Crystal  Functional  n-type barrier height [eV]
film of nickel monoaluminide (110) on rock salt-structured calcium oxide (110)  ML-r2SCAN+rVV10 with HSE06 band edges  1.76
film of palladium (001) on wurtzite-structured beryllium oxide (11−20)  ML-r2SCAN+rVV10 with HSE06 band edges  5.65